Machine-learning estimates, not calculations

beta-gallium oxide, substitutional Ca on the Ga site next to substitutional Na on the Ga site by ML-estimated HSE06 (remark: shallow levels aren't counted) => donor level (+/0) below E$_c$ 3.52 eV
α-quartz SiO2 (P3221), Zn on Si's site next to interstitial Cr by ML-estimated HSE06 => binding energy (positive if bound) for ($\mathrm{Zn_{Si}}$–$\mathrm{Cr_{i}}$)[0] from $\mathrm{Zn_{Si}}$[−] + $\mathrm{Cr_{i}}$[+] 3.79 eV
monoclinic HfO2 (P21/c), As on O's site next to Lu on Hf's site by ML-predicted HSE06 (remark: shallow levels aren't counted) => donor level (+/0) above E$_v$ 2.45 eV
Cu2O (Pn-3m), interstitial Fe next to interstitial Fe by surrogate HSE06 => binding energy (positive if bound) for neutral pair from neutral constituents 0.25 eV